Estimated by a model fitted to DFT

## MgO (magnesium oxide) (space group Fm-3m), Zr_Mg–Na_Mg
ML-HSE06 results
E_b (positive means attraction) for neutral defects: 5.8 eV